Task: estimate the ML-r2SCAN on a learned potential's paths result for Cu migration by the interstitial mechanism in Zr4Cu5Ga [P4/mmm] (path: the easiest).
Answer: E_mig 0.26 eV

Q: What does ML-r2SCAN meta-GGA give for HN2V3 [No. 166]?
A: The electrical resistivity at 300 K is 28.0 μΩ-cm.

Task: estimate the ML-r2SCAN meta-GGA result for InSe5Te3Y5(110) [No. 5].
Answer: r2SCAN-calculated oxygen adsorption energy ΔE_O -0.26 eV

Task: estimate the ML-r2SCAN+rVV10 result for amorphous Zr46La36S18 oxynitride with 6% N (remark: a learned potential made the glass).
Answer: mass per unit volume 5.37 g/cm³

Q: What does ML-r2SCAN with HSE06's shift give for amorphous 37Ta2O5·39.7TeO2·23.3HfO2 (remark: a learned potential made the glass; this method failed a lab check)?
A: The predicted Tauc band gap is 4.24 eV.

Task: estimate the ML-r2SCAN+rVV10 result for amorphous 37.4Nb2O5·36.5In2O3·26.1WO3 (remark: a learned potential made the glass).
Answer: E_form -2.40 eV per atom

Task: estimate the ML-r2SCAN meta-GGA result for a dilute Si solute in Ga [P63/mmc].
Answer: enthalpy of solution from the pure element 0.74 eV

Q: What does ML-r2SCAN meta-GGA give for Mg2SnY3 [No. 164]?
A: The E_form is -0.37 eV per atom.